At the ML-r²SCAN+rVV10 with HSE06 band edges level, I41/amd HfSiO4(101) on I-42d CuGaS2(110) shows a valence band discontinuity ΔE_v (positive if higher in HfSiO₄) of -2.60 eV. At the ML-r²SCAN+U level, monoclinic Ca₃V₄O₃F₁₉ (Cc, #9) shows an effective mass of holes of 37 m0. At the ML-DFT (r2SCAN) level, Ca2Pt3 (Cmce) shows a plasma energy of 3.42 eV. According to ML-r²SCAN+rVV10, tetragonal Ba₆Zr₂TiO₁₂ (I4/mmm, #139) has an effective mass of holes of 2.39 m0. According to ML-DFT (r2SCAN), monoclinic Cu₅TaO₆ (20-1) (C2/m, #12) has a surface energy of 0.63 J m⁻². According to ML-r²SCAN+rVV10 with HSE06 band edges, the antiperovskite Ti₃AlN(100)/SiC(100) [F-43m] interface (remark: this method failed a lab check) has an n-type barrier height of 0.37 eV. According to ML-r²SCAN+rVV10, TiSe₂/ML SnSe has a work per unit area to rigidly separate the interface of 0.38 J m⁻². At the ML-r²SCAN with HSE06's shift level, amorphous Ge₄₆Te₃₇Se₁₇ (remark: a learned potential made the glass; this method failed a lab check) shows an estimated Tauc band gap of 0.47 eV.